Machine-learning estimates, not calculations

estimated HSE predicts that a defect pair of B on the Mg site and Hf on the Mg site in MgO [Fm-3m] (remark: shallow levels aren't counted) has a transition level below conduction band (+3/+2) of 1.77 eV. ML-estimated HSE gives a defect pair of F on the As site and Mo on the Ga site in zinc-blende GaAs (remark: shallow levels aren't counted) a transition level below conduction band (+2/+1) of 1.08 eV. estimated HSE gives a defect pair of Cl on the S site and Se on the S site in tungstenite (WS2) [P63/mmc] (remark: shallow levels aren't counted) a transition level below conduction band (+1/0) of 0.36 eV. ML-HSE gives a defect pair of a Ni substitutional and C in an interstitial position in diamond cubic Si [Fd-3m] (remark: shallow levels aren't counted) a transition level below conduction band (+1/0) of 0.96 eV. ML-predicted HSE predicts that a defect pair of Sr on the Ca site and interstitial F in CaF2 [Fm-3m] (remark: shallow levels aren't counted) has a transition level below conduction band (+1/0) of 8.42 eV. ML-estimated HSE predicts that a defect pair of Ti on the Al site and Cu in an interstitial position in α-Al2O3 (remark: shallow levels aren't counted) has a transition level below conduction band (+4/+3) of 7.75 eV. estimated HSE gives a defect pair of Co in an interstitial position and Li in an interstitial position in polar orthorhombic HfO2 [Pca21] (remark: shallow levels aren't counted) a transition level below conduction band (+2/+1) of 1.85 eV. surrogate HSE gives a defect pair of C on the N site and Cl in an interstitial position in zinc-blende BN (remark: shallow levels aren't counted) a transition level below conduction band (0/-2) of 0.63 eV. surrogate HSE predicts that a defect pair of Na on the Sn site and Ni in an interstitial position in cassiterite (SnO2) (remark: shallow levels aren't counted) has a transition level below conduction band (+1/0) of 1.65 eV. ML-predicted HSE predicts that a defect pair of Sc on the Si site and Zr on the Si site in quartz (SiO2) [P3221] (remark: shallow levels aren't counted) has a transition level below conduction band (0/-1) of 5.88 eV. ML-HSE gives a defect pair of Te on the N site and interstitial O in sinoite (Si2N2O) (remark: shallow levels aren't counted) a transition level below conduction band (+3/+2) of 6.46 eV. ML-predicted HSE predicts that a defect pair of Mo on the In site and Mn in an interstitial position in bixbyite In2O3 (remark: shallow levels aren't counted) has a transition level below conduction band (+6/+5) of 2.14 eV. ML-HSE predicts that Be on La's site next to Hf on Al's site in rhombohedral LaAlO3 [R-3c] (remark: shallow levels aren't counted) has a transition level below conduction band (+1/0) of 4.74 eV. ML-HSE gives a defect pair of B on the La site and F on the O site in A-type La2O3 (remark: shallow levels aren't counted) a transition level below conduction band (-1/-3) of 0.38 eV. ML-estimated HSE gives a defect pair of interstitial C and Na in an interstitial position in cubic diamond (C) (remark: shallow levels aren't counted) a transition level below conduction band (0/-1) of 1.8 eV. ML-estimated HSE gives Cl on C's site next to F on C's site in 4H-SiC [P63mc] (remark: shallow levels aren't counted) a transition level below conduction band (0/-1) of 0.23 eV.